Output of a DFT surrogate (not first-principles results):

* Er₃Sc₃V₃O₁₄ in P-1, #2: ML-r2SCAN+U mean electron mass 5 electron masses
* Fr₂RbVF₆ in P2₁, #4: ML-r2SCAN+U shear modulus 13 GPa
* NaCOCl₂ in Cmc2₁, #36: ML-r2SCAN hole mass 5 m_e
* hexagonal GaN(10-10) on top of orthorhombic Ba₂ZnSb₂(010): ML-r2SCAN+rVV10 (remark: this method failed a lab check) work of separation 1.1 J/m²
* Si2Se3S in Cm, Ga on Si's site: ML-r2SCAN+rVV10 with HSE06 band edges (remark: further charges may be stable) transition level above valence band (+1/0) 0.3 eV
* InAs0.375P0.625/In0.3125Ga0.6875As0.9375Sb0.0625 on GaAs(110): ML-HSE06 + SOC (remark: this method failed a lab check) electron barrier from the first layer into the second 0.0 eV
* crystalline Zr₃ScN₄/a-HfO₂ interface: ML-r2SCAN (remark: a learned potential made the glass; this method failed a lab check) effective work function 3.4 eV
* CaRhAgH₆ in F-43m, #216: ML-r2SCAN static permittivity 13